Surrogate-model predictions for known or invented materials (not calculations):

At the ML-r2SCAN+rVV10 level, single-layer MoSi2N4 contacted by vanadium disulfide shows an ideal work of separation (unrelaxed) of 0.32 J m-2. At the ML-r2SCAN+rVV10 level, monolayer HfS2 on Ti(11-20) shows an ideal work of separation (unrelaxed) of 3.75 J m-2. At the ML-r2SCAN+rVV10 level, single-layer gallium selenide contacted by vanadium disulfide shows an ideal work of separation (unrelaxed) of 0.27 J m-2. According to ML-r2SCAN+rVV10, single-layer tungsten diselenide contacted by zirconium nitride (100) has an ideal work of separation (unrelaxed) of 0.96 J m-2. At the ML-r2SCAN+rVV10 level, single-layer gallium telluride contacted by cobalt disilicide (111) shows an ideal work of separation (unrelaxed) of 0.33 J m-2. At the ML-r2SCAN+rVV10 level, monolayer α-In2Se3 (tetrahedral In down) on NiSi2(110) shows an ideal work of separation (unrelaxed) of 0.33 J m-2. According to ML-r2SCAN+rVV10, single-layer MoSSe (S side down) contacted by vanadium disulfide has an ideal work of separation (unrelaxed) of 0.34 J m-2. At the ML-r2SCAN+rVV10 level, monolayer MoS2 on Pd(100) shows an ideal work of separation (unrelaxed) of 1.66 J m-2. According to ML-r2SCAN+rVV10, single-layer WSi2N4 contacted by titanium diselenide has an ideal work of separation (unrelaxed) of 0.29 J m-2. At the ML-r2SCAN+rVV10 level, single-layer α-In2Se3 (tetrahedral indium down) contacted by palladium(110) shows an ideal work of separation (unrelaxed) of 1.66 J m-2. At the ML-r2SCAN+rVV10 level, monolayer SnSe on Nb2CS2 shows an ideal work of separation (unrelaxed) of 0.43 J m-2. At the ML-r2SCAN+rVV10 level, single-layer tin selenide contacted by nickel(110) shows an ideal work of separation (unrelaxed) of 3.41 J m-2. At the ML-r2SCAN+rVV10 level, single-layer phosphorene contacted by copper(100) shows an ideal work of separation (unrelaxed) of 1.61 J m-2. At the ML-r2SCAN+rVV10 level, monolayer arsenene on NiSi2(110) shows an ideal work of separation (unrelaxed) of 0.63 J m-2. According to ML-r2SCAN+rVV10, monolayer WSi2N4 on Sb(0001) has an ideal work of separation (unrelaxed) of 0.25 J m-2. At the ML-r2SCAN+rVV10 level, monolayer MoSi2N4 on Pb(100) shows an ideal work of separation (unrelaxed) of 0.28 J m-2.